Estimates, from a fitted model

Columns: ML-estimated lattice thermal conductivity [W/mK]; ML-estimated melting point [K]; ML-estimated Debye temperature [K]; ML-estimated enthalpy of formation [eV/atom]
Ge0.38TePb0.62 0.88 889 161 -0.30
B3GaTe4 (I4/mcm, no. 140) 6.6 1033 220 -0.06
MnPt0.3Pd4.7P 1.98 1404 267 -0.46
Fe2SrH2 7.6 1281 362 -0.25
Co2CaSb2 3.74 1329 256 -0.45
Zr5Sn2P2 4.85 2065 306 -1.12
Nb9P7Pd 8.7 2148 437 -0.91